Formula & Symmetry & Functional & Largest spin moment within a sphere [μB] \\
\hline
hexagonal Te₈Mo₁₆P₃N₉ & #194 & ML-r2SCAN meta-GGA & 0.4 \\
Al4Cr4Sb9Se3 & P3m1 & ML-r2SCAN meta-GGA & 3.3 \\
orthorhombic MnTh₂Te₃ & #71 & ML-r2SCAN meta-GGA & 3.5 \\
Zn3Mo2N4 & P63mc & ML-r2SCAN meta-GGA & 0.4 \\
tetragonal CaNiRuAs₂ & #119 & ML-r2SCAN meta-GGA & 0.4 \\
hexagonal Co₆IrSn₂ & #189 & ML-r2SCAN meta-GGA & 2.0 \\
tetragonal ScSnMoPo₆ & #102 & ML-r2SCAN+U & 2.0 \\
orthorhombic SrMn₄AlB₅C₈ & #63 & ML-r2SCAN meta-GGA & 2.3 \\
Ba3CaMn3TiO12 & Pma2 & ML-r2SCAN+U & 2.5 \\
tetragonal MgWNi₁₄ & #123 & ML-r2SCAN meta-GGA & 0.8 \\
orthorhombic W₄Cr₂Si₅ & #72 & ML-r2SCAN meta-GGA & 1.9 \\
ZrVZn11 & C2/m & ML-r2SCAN meta-GGA & 1.8 \\
orthorhombic Ba₁₄SrIr & #44 & ML-r2SCAN meta-GGA & 0.2 \\
tetragonal Ta₂MnFe₂BiPt₆ & #123 & ML-r2SCAN meta-GGA & 3.9 \\
monoclinic CdCuFeF₆ & #15 & ML-r2SCAN+U & 3.8 \\
monoclinic Ca₇La₈Co₇Tc₁₄Ru₂ & #11 & ML-r2SCAN meta-GGA & 1.6 \\
Y34Ga6Co3F9 & Cmmm & ML-r2SCAN meta-GGA & 1.2 \\
monoclinic ScVZn₉CoH₂ & #8 & ML-r2SCAN meta-GGA & 1.7 \\
CoMnB2O5 & P1 & ML-r2SCAN+U & 4.1 \\
monoclinic Cr₄Cu₂Ga₃B₃ & #15 & ML-r2SCAN meta-GGA & 1.8 \\
orthorhombic SFeGe₂ & #65 & ML-r2SCAN meta-GGA & 2.2 \\
C7H8CuN4S2 & P-1 & ML-r2SCAN+rVV10 & 0.6 \\
Cu2Co2Sn & Cmmm & ML-r2SCAN meta-GGA & 1.7 \\
orthorhombic CrSnGe₆Ru₂W₉ & #35 & ML-r2SCAN meta-GGA & 2.2 \\
tetragonal V₂CoO₆ & #102 & ML-r2SCAN+U & 2.5 \\
orthorhombic K₂MnSi₂O₆ & #58 & ML-r2SCAN+U & 4.2 \\
orthorhombic RuOF₂ & #71 & ML-r2SCAN+rVV10 & 0.6 \\
monoclinic ZnCu₂Ru₁₂ & #12 & ML-r2SCAN meta-GGA & 0.4 \\
triclinic CuHg₂NiF₈ & #2 & ML-r2SCAN+U & 1.7 \\
monoclinic Sr₇CaMnP₆ & #4 & ML-r2SCAN meta-GGA & 4.1 \\
monoclinic Ca₂MnNbO₆ & #14 & ML-r2SCAN+U & 3.3 \\
orthorhombic V₂Pd₃Rh & #25 & ML-r2SCAN meta-GGA & 1.4 \\